Estimated by a model fitted to DFT

magnesium oxide MgO, complex formed by a vacancy on the oxygen sublattice and niobium on the magnesium site | surrogate HSE06 | complex binding energy (isolated defects minus complex) for Nb_Mg⁺ + V_O⁰ → (Nb_Mg-V_O)⁺: 0.73 eV
gallium nitride GaN, complex formed by interstitial nitrogen and tantalum on the gallium site | ML-estimated HSE06 (remark: shallow levels aren't counted) | trap depth Ec − Et (-/0): 0.05 eV
h-BN, complex formed by tin on the boron site and carbon on the nitrogen site | ML-estimated HSE06 | complex binding energy (isolated defects minus complex) for C_N⁻ + Sn_B⁺ → (C_N-Sn_B)⁰: 2.27 eV
hafnium oxide HfO2 (#29), complex formed by yttrium on the hafnium site and rhenium on the hafnium site | ML-estimated HSE06 | complex binding energy (isolated defects minus complex) for Re_Hf³⁺ + Y_Hf⁻ → (Re_Hf-Y_Hf)²⁺: 0.6 eV
wurtzite BeO, complex formed by yttrium on the beryllium site and nitrogen on the oxygen site | ML-estimated HSE06 | complex binding energy (isolated defects minus complex) for N_O⁺ + Y_Be⁺ → (N_O-Y_Be)²⁺: 0.21 eV
zinc oxide ZnO, complex formed by nitrogen on the oxygen site and arsenic on the oxygen site | estimated HSE06 (remark: shallow levels aren't counted) | trap level Et − Ev (0/+): 1.3 eV
bixbyite Y2O3, diffusion of interstitial sodium, q=+1 | surrogate HSE06 | migration barrier: 1.3 eV
fluorite-type CaF2, vacancy-assisted diffusion of substitutional nickel on calcium sites, q=-1 | ML-predicted r2SCAN | migration barrier: 2.08 eV
sinoite (Si2N2O), complex formed by the manganese interstitial and aluminum on the silicon site | ML-HSE06 | complex binding energy (isolated defects minus complex) for neutral pair from neutral constituents: 4.22 eV
gallium arsenide GaAs, diffusion of interstitial chromium, q=0 | ML-estimated r2SCAN | migration barrier: 0.63 eV
InGaZnO4 (P2/m), Be on In's site next to interstitial Mn, an ordered alloy | ML-HSE06 | complex binding energy (isolated defects minus complex) for n-type limit, EF = Ec: 1.14 eV
HfSiO4 (I41/amd), Ba on Hf's site next to interstitial vanadium (V, which isn't a vacancy) | surrogate HSE06 | complex binding energy (isolated defects minus complex) for Ba_Hf²⁻ + vanadium_i³⁺ → (Ba_Hf-vanadium_i)⁺: 3.13 eV